These calculated values have been blurred a little, so none is exact.

The approximate r2SCAN meta-GGA number for the [0 1 1] migration barrier of the Pt–vacancy pair moving on the Ti sublattice in C54 TiSi2 is about 4.05 eV.
Result for crystalline Ti3Zn/amorphous Al2O3 (remark: a learned potential made the glass), approximate r2SCAN meta-GGA level, work of separation W_sep without relaxation: about 4.4 J/m^2.
Note on PbSnO3/KTa0.25Sb0.75O3 on PbSnO3(001): valence-band offset (PbSnO3 minus KTa0.25Sb0.75O3) with approximate dielectric-dependent hybrid+SOC is about 0.8 eV.
When a ZrB2 contact on BeTe(001) (remark: this method failed a lab check: a barrier's change between two contacts on one III–V crystal; this method failed a lab check: a barrier's change between two nitrides or other such compounds on Si or Ge) is treated with approximate r2SCAN with HSE06 band edges, the n-type Schottky barrier is 0.73 eV.
For the partition energy in In0.5Al0.5P relative to In0.5Ga0.5P of germanium incorporated on aluminum, gallium or indium sites at the interface between In0.5Al0.5P and the In0.5Ga0.5P(001) substrate (1.55×10¹⁴ per cm²), approximate r2SCAN meta-GGA yields -0.01 eV.
In approximate r2SCAN meta-GGA, the interface segregation energy with respect to a bulk-like site in Si0.5Ge0.5 associated with Si0.5Ge0.5 on Ge(001) with a substitutional Mg impurity (Ge or Si site) at the interface (1.55×10¹⁴ per cm²) (remark: the alloy is an ordered stand-in) is -0.43 eV.
Our approximate r2SCAN meta-GGA estimate of the Gibbs energy of GB segregation for Zn in the Pd matrix (T = 900 K) is about -0.22 eV.
The predicted metastable (+1/0) defect level above the top of the valence band for As on Si's site next to interstitial H in α-quartz SiO2 (P3221), using approximate HSE06 hybrid DFT, is 1.38 eV.
In this work, the pairing energy (positive if bound) for neutral defects for P(C)-P(Si) in 4H-SiC at the approximate HSE06 hybrid DFT level is about 1.1 eV.
Turning to the Cu Σ13(320) GB + O_i (site 3), the approximate r2SCAN meta-GGA GB segregation energy E_seg per defect amounts to -1.34 eV.
The GB segregation energy E_seg per defect obtained with approximate HSE06 (Ansatz, on a learned potential's structure, coarse mesh) for a Σ13(510) grain boundary in Mo with C in hole 1 is about -2.54 eV.
As for the Ga_Si defect coordinated to 2 Ge and 2 Si at site 2 in plane 2 of Si0.5Ge0.5/a-Ni0.50(Si,Ge)0.50 junction sample 1, the segregation energy relative to the bulk with approximate HSE06 (Ansatz, unrelaxed) comes out at about -0.5 eV.
Applied to the H(i) defect in zincblende BAs, approximate HSE06 hybrid DFT gives the (+1/0) defect level above the top of the valence band as 0.40 eV.
Here the conduction-band offset (antimonene minus Mo0.75W0.25Te2) for antimonene/Mo0.75W0.25Te2 bilayer is given by approximate r2SCAN+rVV10 with HSE06 band edges as about 0.0 eV.
